Estimates for ideal, clean interfaces

ML-predicted r2SCAN+rVV10 run on Im-3m W(110) on Pmmn CuTe(001) finished: work of separation per unit area = 1.76 J m⁻²
ML-predicted r2SCAN+rVV10 run on P42/nmc HfO2(100) on Pa-3 ZnSe2(110) finished: work of separation per unit area = 0.92 J m⁻²
ML-predicted r2SCAN+rVV10 run on tetragonal Hf2Si (211)/fcc Ag (110) interface finished: work of separation per unit area = 2.49 J m⁻²
ML-predicted r2SCAN+rVV10 run on cubic MgAg (100)/cubic LuS (100) interface finished: work of separation per unit area = 1.28 J m⁻²
ML-predicted r2SCAN+rVV10 run on rhombohedral Bi2Se3 (0001)/monoclinic SrGa4O7 (110) interface finished: work of separation per unit area = 0.39 J m⁻²
ML-predicted r2SCAN+rVV10 run on Sb(0001) on Al-ended Nb2AlC(0001) (211 MAX structure) (remark: this method has passed no lab check, and failed one on pairs that react) finished: interface separation energy = 1.12 J m⁻²
ML-predicted r2SCAN+rVV10 run on tetragonal TiSb2 (110)/hexagonal CuScO2 (10-10) interface (remark: this method failed a lab check: work of separation) finished: work of separation per unit area = 1.25 J m⁻²
ML-predicted r2SCAN+rVV10 run on trigonal IrGe4 (0001)/hexagonal Be (0001) interface finished: work of separation per unit area = 2.54 J m⁻²